Surrogate-model predictions for known or invented materials (not simulated directly):

When Ti3CrN4 in P-6m2 is calculated with ML-r²SCAN, the lowest plasmon is 12.0 eV.
When Cs2Rb4U4Se2O21 in P-1 is calculated with ML-r2SCAN shifted to the HSE06 gap, the onset of direct absorption at 10 per μm is 4.61 eV.
When Fe2Co4Ag3Au in P-3m1 is calculated with ML-r²SCAN, the lowest plasmon is 11.3 eV.
We ran ML-r2SCAN+rVV10 on Sc3SbTe2 in C2/m and found that its lowest plasma frequency is 3.46 eV.